{"compound": "Ba2SrScAsSe6", "space_group": "P3", "method": "ML-r2SCAN+rVV10", "B [GPa]": 41}
{"compound": "Rb2OSeCl4", "space_group": "#63", "method": "ML-r2SCAN", "B [GPa]": 17}
{"compound": "Sc13Al2", "space_group": "P-1", "method": "ML-r2SCAN", "B [GPa]": 57}
{"compound": "La4YMg2Sc", "space_group": "#139", "method": "ML-r2SCAN", "B [GPa]": 32}